Estimates, from a fitted model

For each compound: ML-estimated band gap energy [eV]; ML-estimated modulus of elasticity [GPa]; ML-estimated thermal conductivity [W/(m K)]; ML-estimated average atomic volume [Å³]; ML-estimated melting point [K]
Ba2Co(ClO)2 is 3.1 72 1.80 20.1 1392
GeSnS4 (I-4) is 3.1 31.1 2.52 25.2 1004
K2Zn3Te2.4Se1.6 (No. 13) is 2.5 34.0 0.89 28.9 1138
CaZn(IO3)4 is 4.2 49.4 1.01 15.02 806
CsRb(PTe4)2 is 1.4 16.9 0.56 37.7 734
Sn0.5Ge0.5S is 1.4 48.6 1.09 22.6 919
KV2Br3O13 (No. 46) is 2.4 40.2 1.18 15.37 610
MoRe0.02Se1.98 is 1.4 81 27.5 20.1 1529